Machine-learning estimates, not calculations

When W on Ga's site next to Zr on Ga's site in 3C-GaP is calculated with ML-estimated HSE06, the energy gain upon W_Ga(0) + Zr_Ga(0) → W_Ga–Zr_Ga(0) is 0.64 eV.

We ran ML-estimated HSE06 on a nearest-neighbor pair of hafnium at a carbon site and substitutional boron on the carbon sublattice in C (Fd-3m) and found that its fixed-charge binding energy for B_C(-1) + Hf_C(+1) → B_C–Hf_C(0) is 1.54 eV.

When the first-neighbour pair formed by one Ta atom in place of a host Ga atom and Si occupying one Ga site in zinc-blende GaSb is calculated with surrogate HSE06, the energy gain upon Si_Ga(+1) + Ta_Ga(0) → Si_Ga–Ta_Ga(+1) is 0.04 eV.

We ran surrogate HSE06 on a complex of P at a N site and a vacant Si site in β-Si3N4 and found that its binding energy of the -4 complex is 1.62 eV.

We ran surrogate HSE06 on the V_C defect and the Ni interstitial on neighbouring sites in 3C-SiC (F-43m) and found that its pair binding energy at total charge 0 is 1.9 eV.

When the K_i defect with Ti at a site normally held by Si as its nearest neighbour in orthorhombic Si2N2O is calculated with surrogate HSE06, the energy lowering upon pairing, Ti_Si(0) + K_i(+1) → Ti_Si–K_i(+1) is 0.37 eV.

When Ti substituting for Al directly beside Sn substituting for Al in wurtzite AlN is calculated with ML-estimated HSE06, the pair binding energy for a Fermi level at the conduction band's bottom is 0.23 eV.

When a nearest-neighbor pair of an extra, interstitial Cu atom and Pt on the Si site in diamond cubic Si is calculated with ML-estimated HSE06, the binding energy (positive if they attract) (Pt_Si(0) + Cu_i(+1) → Pt_Si–Cu_i(+1)) is 0.49 eV.